# Properties predicted by machine learning for known or invented materials

According to ML-HSE06, N2 Se2 Th2 Zn1 [P42/nmc, tetragonal] has a predicted energy band gap of 2.2 eV.